Approximate values from a learned model for possibly hypothetical materials (not calculations):

[ML-r²SCAN] Au (space group No. 225), Ni in dilute solid solution: solution energy E_sol (elemental solute reference) = 0.54 eV
[an ML model of a dielectric-dependent hybrid with spin–orbit coupling] interface of Ca0.5Pb0.5Zr0.25Ti0.75O3 with SrSnO3 grown on NdScO3(001) (remark: this method failed a lab check): band offset CBM(SrSnO3) − CBM(Ca0.5Pb0.5Zr0.25Ti0.75O3) = 0.05 eV